Note: every value here is a machine-learned estimate of the named method's result; none was calculated or measured. Some random noise has been added.

The entry for interstitial zirconium added to a cluster of four Te substituted next to a vacancy in diamond cubic Si (remark: all defects neutral) records the surrogate HSE stepwise interstitial binding energy as 0.6 eV.
With the surrogate HSE functional, the Eb for neutral pair from neutral constituents (positive = bound) for a bismuth–boron defect pair (Bi_O–B_i) in monoclinic ZrO2 works out to 1.28 eV.
Surrogate HSE | the nearest-neighbour pair of the Mg_Mo substitutional defect and substitutional tin on the Mo site in ML MoSe₂ | neutral-pair binding energy | 1.1 eV
Based on surrogate HSE, the binding energy (positive if they attract) (between neutral defects) for the F_i-Si_As complex in zinc blende gallium arsenide (F-43m) is estimated at about 1.5 eV.
System: the Cr/SiGe(100) heterointerface hosting the gold interstitial (remark: an idealized interface); functional: surrogate r²SCAN; segregation energy: -2.02 eV.
For reference, the surrogate r2SCAN+rVV10 work of separation (relaxed, with the impurity staying on whichever surface gives the lower energy) for the Au(111)/YVO₄(100) interface after the addition of sulfur impurities at 1.1e15 cm⁻² (remark: this method failed a lab check: a work of adhesion's change between two substrates) is 0.49 J m⁻².
